A machine-learned model estimated all of the following values to approximate the stated functional; they are not calculations or measurements. Some random noise has been added.

The segregation energy per atom (most stable interface position minus a position inside the semiconductor) that ML-estimated r2SCAN assigns to one Sc atom in an interstitial position where GdSi (FeB type) meets Si(110) (remark: an idealized interface) is about -1.7 eV.
What does ML-estimated HSE06 give for the binding energy (separated minus paired, all defects neutral) of a single Al atom replacing Mo with an adsorbed Sc atom as its nearest neighbour in MoS2 monolayer? 2.1 eV.
Modelling the H$_{i}$–H$_{O}$ complex in rutile (titanium dioxide) with ML-estimated HSE06, one finds that the E$_{bind}$ for neutral pair from neutral constituents (isolated defects minus complex) is 1.3 eV.
The ML-estimated HSE06 prediction for the E_bind (energy cost of separating the pair) for neutral defects of F(i)–Fe(i) in theta-Al2O3 is about 4.93 eV.
The table lists the ML-estimated r2SCAN dopant segregation energy (positive if the dopant prefers the semiconductor interior to every interface site) for B occupying one Si site at the interface between V5Si3 and SiGe(100) (remark: an idealized interface) as about -1.89 eV.
The binding energy (positive if they attract) (between neutral defects) that ML-estimated HSE06 assigns to vanadium incorporated on the Ge sublattice neighboring Co at an interstitial site in zincblende SiGe (compositionally ordered alloy) is 1.52 eV.
Method: ML-estimated HSE06; property: binding energy for neutral pair from neutral constituents (energy cost of separating the pair); structure: Ni substituting for B complexed with Si substituting for B (Ni$_{B}$–Si$_{B}$) in boron nitride (BN) (F$\bar{4}$3m); value: 0.7 eV.
ML-estimated HSE06 puts the binding energy (positive if they attract) (between neutral defects) for a Co–Se defect pair (CoSi–SeC) in 4H-carborundum at 3.66 eV.
